Estimated by a model fitted to DFT

compound; symmetry; system; method; remark; result
silicon; -; interstitial Mn next to interstitial Mn; ML-predicted HSE06; shallow levels aren't counted; location of ε(+1/0) above the valence band edge 0.87 eV
wurtzite AlN; -; H_i interstitial beside Br replacing a N atom; ML-predicted HSE06; shallow levels aren't counted; transition level above valence band (+3/+1) 1.92 eV
wurtzite GaN; -; complex of tin substituting for gallium and tungsten replacing a gallium atom; ML-HSE06; shallow levels aren't counted; +4/+3 level relative to the VBM 0.71 eV
ferroelectric orthorhombic HfO2; -; W-on-Hf substitution and substitutional Se on the O site side by side; estimated HSE06; shallow levels aren't counted; ε(+2/+1) referenced to the valence band edge 3.09 eV
cubic diamond (C); -; N at a site normally held by C paired with Si on the C sublattice at nearest-neighbour distance; ML-predicted HSE06; shallow levels aren't counted; transition level above valence band (+1/0) 3.58 eV
h-BN; -; nearest-neighbour pair of the Hf_B substitutional defect and Ag occupying one B site; surrogate HSE06; shallow levels aren't counted; transition level for -1/-2 relative to the VBM 5.29 eV
α-quartz SiO2; -; Fe_Si substitutional defect directly beside an extra Cu atom between lattice sites; ML-estimated HSE06; shallow levels aren't counted; thermodynamic charge transition level (0/-2) from the valence band 6.74 eV
hexagonal GeO2; -; Cl_i defect as a nearest neighbour of a single As atom replacing O; ML-predicted HSE06; shallow levels aren't counted; thermodynamic +1/0 level above the valence band 2.68 eV
θ-Al2O3; C2/m; Ga in place of one Al atom next to P at an O site; ML-estimated HSE06; shallow levels aren't counted; transition level above valence band (+4/+3) 0.35 eV
baddeleyite (ZrO₂); -; rhenium substitutional on zirconium paired with vanadium in an interstitial position; ML-hybrid DFT (HSE06); shallow levels aren't counted; transition level above valence band (-1/-2) 4.75 eV
HfZrO4; Pc; Na_Zr-Si_O complex, an ordered alloy; ML-estimated HSE06; shallow levels aren't counted; -4/-5 thermodynamic level (from VBM) 4.19 eV
wurtzite ZnO; -; Fe on Zn's site next to interstitial F; estimated HSE06; shallow levels aren't counted; transition level above valence band (+1/0) 0.53 eV
bixbyite In2O3; Ia-3; C interstitial beside a Cl_O substitution; surrogate HSE06; shallow levels aren't counted; +5/+3 ionization level above the VBM 1.41 eV
2H-WS2; P63/mmc; Nb on W's site next to Ti on W's site; ML-estimated HSE06; shallow levels aren't counted; location of ε(-1/-2) above the valence band edge 0.67 eV
zinc-blende BAs; -; Cl_i defect as a nearest neighbour of the Cl_As substitutional defect; ML-HSE06; shallow levels aren't counted; transition level above valence band (0/-1) 1.66 eV
CuAu-I ordered InGaAs2; P-4m2; H_i defect adjacent to substitutional Cl on the As site, an ordered alloy; surrogate HSE06; shallow levels aren't counted; transition level above valence band (+3/+1) 0.1 eV
bixbyite Sc2O3; -; Cl on O's site next to N on O's site; estimated HSE06; shallow levels aren't counted; ε(+1/0) above the valence band maximum 2.01 eV
zinc-blende GaSb; -; Si on Ga's site next to interstitial Mn; ML-predicted HSE06; shallow levels aren't counted; energy of the +1/0 transition above the valence band top 0.65 eV
sphalerite ZnTe; -; complex of Cu at an interstitial site and a single Zn vacancy at nearest-neighbour separation; ML-HSE06; shallow levels aren't counted; transition level above valence band (0/-1) 0.15 eV
anatase TiO2; -; Nb replacing a Ti atom paired with Sc on the Ti site; ML-HSE06; shallow levels aren't counted; energy of the +2/+1 transition above the valence band top 0.67 eV
4H-SiC; P63mc; Pt on C's site next to S on Si's site; surrogate HSE06; shallow levels aren't counted; +3/+2 ionization level above the VBM 0.17 eV
fluorite CeO2; -; As_Ce-V_O complex; ML-HSE06; shallow levels aren't counted; E(+1/-1) − E_VBM 2.8 eV
zinc-blende InP; -; B on In's site next to interstitial Ni; ML-estimated HSE06; shallow levels aren't counted; location of ε(+2/+1) above the valence band edge 0.29 eV
rock-salt MgO; -; Ni on Mg's site next to S on O's site; ML-estimated HSE06; shallow levels aren't counted; transition level above valence band (-1/-2) 6.02 eV